ML-r2SCAN gives amorphous 77.2TiO2·16.9GeO2·5.8Bi2O3 (remark: a learned potential made the glass) a low-frequency dielectric constant of 25.
ML-r2SCAN predicts that amorphous Mo69B31 oxynitride with 11% N (remark: a learned potential made the glass) has a low-frequency dielectric constant of 11.